Machine-learning estimates, not calculations

ML-HSE06 run on molybdenite (moly disulfide) (No. 194), copper–tantalum defect pair (Cu_Mo–Ta_Mo) finished: pairing energy ((Cu_Mo–Ta_Mo)⁰ from Cu_Mo⁰ + Ta_Mo⁻¹ + h⁺, energy released on pairing) = 0.34 eV